Surrogate-model predictions

Crystal  Symmetry  System  Theory  Remark  Result
cubic diamond (carbon)  -  substitutional Fe impurity next to a substitutional B impurity  estimated HSE06  -  E_b for Fermi energy at the valence band edge (isolated defects minus complex) 3.09 eV
tetragonal strontium titanate  -  N hopping between interstitial positions, 1+ charge state  surrogate r2SCAN  -  migration barrier 1.28 eV
rutile germanium dioxide  P4₂/mnm, no. 136  substitutional W on the Ge site next to substitutional Sn on the Ge site  estimated HSE06  -  E_b for Sn(Ge)× + W(Ge)• ⇌ (Sn(Ge)–W(Ge))• (isolated defects minus complex) 0.02 eV
bixbyite In2O3  Ia-3  P on O's site next to a vacancy of In  surrogate HSE06  shallow levels aren't counted  E(0/+1) - E_VBM 2.46 eV
θ-alumina  -  Nb hopping between interstitial positions, 5+ charge state  surrogate HSE06  -  migration barrier 2.25 eV
wurtzite AlN  P63mc  vacancy of Al next to a vacancy of Al  ML-predicted HSE06  -  E_b for neutral defects (isolated defects minus complex) 0.84 eV
β-Si3N4  P63/m  In on Si's site next to interstitial O  ML-HSE06  -  E_b for In(Si)× + Oᵢ• ⇌ (In(Si)–Oᵢ)• (isolated defects minus complex) 0.79 eV
wurtzite GaN  P63mc  Sn on Ga's site next to interstitial Li  ML-estimated HSE06  -  E_b for Fermi energy at the conduction band edge (isolated defects minus complex) -0.13 eV
monoclinic HfO2  P21/c  Al on Hf's site next to Lu on Hf's site  ML-predicted HSE06  shallow levels aren't counted  E_CBM - E(-2/0) 4.26 eV
4H-silicon carbide  P6₃mc, no. 186  substitutional Ge on the Si site next to substitutional Be on the C site  ML-HSE06  shallow levels aren't counted  E(0/+1) - E_VBM 0.42 eV
h-BN  P63/mmc  C on N's site next to interstitial Cl  ML-predicted HSE06  -  E_b for Fermi energy at the valence band edge (isolated defects minus complex) 1.19 eV
CuAu-type InGaAs₂  -  substitutional Sc on the Ga site next to substitutional S on the As site, compositionally ordered alloy  ML-estimated HSE06  -  E_b for Fermi energy at mid-gap (isolated defects minus complex) 0.24 eV
germanium  -  Be at an interstitial site next to a substitutional Si impurity  ML-HSE06  shallow levels aren't counted  E(0/+2) - E_VBM 0.24 eV
cubic yttrium oxide  -  substitutional S on the O site next to substitutional Hf on the Y site  ML-HSE06  shallow levels aren't counted  E(0/+1) - E_VBM 4.92 eV
magnesium oxide  -  H at an interstitial site next to substitutional P on the O site  ML-HSE06  shallow levels aren't counted  E(0/+1) - E_VBM 1.64 eV
monoclinic zirconia  -  vacant Zr site next to substitutional C on the O site  ML-estimated HSE06  shallow levels aren't counted  E(+2/+4) - E_VBM 2.08 eV